# Neural-network predictions

formula  symmetry  case  method  workfunction [eV]
CaSi2  I41/amd  (411) surface  ML-r2SCAN  3.7
Co3O  P4/nmm  (101) surface  ML-PBEsol  4.8
trigonal MgZn6Ag3Pd4(11-20) surface  #156  -  ML-r2SCAN  4.5
Ir3Ag2Ga  P4/mmm  (211) surface  ML-r²SCAN+rVV10  4.9